Q: What does ML-r2SCAN+rVV10 give for Te₁₁H₁₁ClO₃ (P1̄)?
A: The estimated energy gap is 0.77 eV.

Q: What does ML-HSE06 give for Ag₃CrSe₂S (P2₁/m)?
A: The estimated energy gap is 0.77 eV.